Properties predicted by machine learning

At the ML-r2SCAN+rVV10 level, TbInZrS5 in P21/c (temperature: 300) shows an isotopically pure average lattice thermal conductivity at 300 K (r2SCAN, BTE) of 1.91 W/m-K.

According to ML-r2SCAN+rVV10, Cu2CdSnTe3Se in Cm, No. 8 (300 K) has a lattice thermal conductivity κ_l in the absence of isotopic disorder of 4.5 W/m-K.

According to ML-r2SCAN meta-GGA, Al7In2GaSb2N8 in P3 (at 300 K) has a lattice thermal conductivity κ_l in the absence of isotopic disorder of 32.4 W/m-K.

According to ML-r2SCAN+rVV10, Cs4Zn2SnGeO8 in I-4 has an isotopically pure average lattice thermal conductivity at 300 K (r2SCAN, BTE) of 1.07 W/m-K.

At the ML-r2SCAN meta-GGA level, Ra15SrEr14O37 in P4/mmm, No. 123 (300 K) shows a lattice thermal conductivity κ_l in the absence of isotopic disorder of 1.97 W/m-K.

At the ML-r2SCAN+rVV10 level, CaZnCl4 in Pnna, No. 52 (300 K) shows a lattice thermal conductivity κ_l in the absence of isotopic disorder of 0.90 W/m-K.

At the ML-r2SCAN meta-GGA level, BiScSiO5 in P21/c, No. 14 (300 K) shows a lattice thermal conductivity κ_l in the absence of isotopic disorder of 3.3 W/m-K.

According to ML-r2SCAN+rVV10, Y2SeS2 in P1, No. 1 (300 K) has a lattice thermal conductivity κ_l in the absence of isotopic disorder of 3.6 W/m-K.

According to ML-r2SCAN meta-GGA, BaV2O6 in C2/c (at 300 K) has a lattice thermal conductivity κ_l in the absence of isotopic disorder of 1.48 W/m-K.

According to ML-r2SCAN+rVV10, Cd2PI in Pna21, No. 33 (temperature: 300) has an isotopically pure average lattice thermal conductivity at 300 K (r2SCAN, BTE) of 0.51 W/m-K.

According to ML-r2SCAN+rVV10, KTlIn2TeS3 in C2 (temperature: 300) has an isotopically pure average lattice thermal conductivity at 300 K (r2SCAN, BTE) of 0.55 W/m-K.

According to ML-r2SCAN meta-GGA, YSc5N6 in C2/m (at 300 K) has a lattice thermal conductivity κ_l in the absence of isotopic disorder of 14.1 W/m-K.

According to ML-r2SCAN meta-GGA, La3Mn2GeIrC21 in R3m, No. 160 (300 K) has a lattice thermal conductivity κ_l in the absence of isotopic disorder of 3.6 W/m-K.

According to ML-r2SCAN meta-GGA, GdSc3O6 in Pc, No. 7 (300 K) has a lattice thermal conductivity κ_l in the absence of isotopic disorder of 3.8 W/m-K.

At the ML-r2SCAN meta-GGA level, SbAsTe3 in P31c, No. 159 shows an isotopically pure average lattice thermal conductivity at 300 K (r2SCAN, BTE) of 1.24 W/m-K.

At the ML-r2SCAN+rVV10 level, Be5TeS4 in P-1 (temperature: 300) shows an isotopically pure average lattice thermal conductivity at 300 K (r2SCAN, BTE) of 35 W/m-K.

According to ML-r2SCAN meta-GGA, ZnAg2Hg2O4 in P4/nbm, No. 125 (300 K) has a lattice thermal conductivity κ_l in the absence of isotopic disorder of 2.05 W/m-K.

At the ML-r2SCAN meta-GGA level, CaPtTeO6 in P312, No. 149 shows an isotopically pure average lattice thermal conductivity at 300 K (r2SCAN, BTE) of 14.7 W/m-K.

At the ML-r2SCAN+rVV10 level, AlPS4 in P222, No. 16 shows an isotopically pure average lattice thermal conductivity at 300 K (r2SCAN, BTE) of 3.7 W/m-K.

According to ML-r2SCAN meta-GGA, Hg2O(NO3) in P21/c, No. 14 has an isotopically pure average lattice thermal conductivity at 300 K (r2SCAN, BTE) of 1.00 W/m-K.

According to ML-r2SCAN meta-GGA, SnTi3O8 in Immm, No. 71 (300 K) has a lattice thermal conductivity κ_l in the absence of isotopic disorder of 6.7 W/m-K.

According to ML-r2SCAN meta-GGA, YSbO4 in P2/c, No. 13 (temperature: 300) has an isotopically pure average lattice thermal conductivity at 300 K (r2SCAN, BTE) of 6.6 W/m-K.

According to ML-r2SCAN meta-GGA, SrGa4O7 in C2/c, No. 15 has an isotopically pure average lattice thermal conductivity at 300 K (r2SCAN, BTE) of 5.3 W/m-K.

At the ML-r2SCAN meta-GGA level, K4B6Bi3Sb8 in F23, No. 196 (temperature: 300) shows an isotopically pure average lattice thermal conductivity at 300 K (r2SCAN, BTE) of 0.311 W/m-K.

According to ML-r2SCAN+rVV10, SrPTe3 in P21/c, No. 14 (300 K) has a lattice thermal conductivity κ_l in the absence of isotopic disorder of 0.70 W/m-K.

At the ML-r2SCAN meta-GGA level, Gd2ZrO5 in Cmcm, No. 63 (300 K) shows a lattice thermal conductivity κ_l in the absence of isotopic disorder of 9.0 W/m-K.

According to ML-r2SCAN+U, Yb2(SeO4)3 in P21/c, No. 14 (300 K) has a lattice thermal conductivity κ_l in the absence of isotopic disorder of 1.26 W/m-K.

According to ML-r2SCAN+rVV10, BaSeS3 in Pnma (at 300 K) has a lattice thermal conductivity κ_l in the absence of isotopic disorder of 1.20 W/m-K.

According to ML-r2SCAN meta-GGA, AgZnScF6 in P63/mmc (at 300 K) has a lattice thermal conductivity κ_l in the absence of isotopic disorder of 1.58 W/m-K.

At the ML-r2SCAN+rVV10 level, CsAgPuS3 in R3, No. 146 (300 K) shows a lattice thermal conductivity κ_l in the absence of isotopic disorder of 1.28 W/m-K.

At the ML-r2SCAN+rVV10 level, Li5In3Bi2Se10 in I4/mcm, No. 140 shows an isotopically pure average lattice thermal conductivity at 300 K (r2SCAN, BTE) of 0.86 W/m-K.

According to ML-r2SCAN meta-GGA, Sr3NbB7O16 in P21, No. 4 has an isotopically pure average lattice thermal conductivity at 300 K (r2SCAN, BTE) of 2.21 W/m-K.